Machine-learning estimates, not calculations

## wurtzite AlN, one Ga atom in place of a host N atom in the first coordination shell of the Na interstitial
estimated HSE06 results
remark: shallow levels aren't counted
(+4/+3) level measured from the valence band maximum: 0.58 eV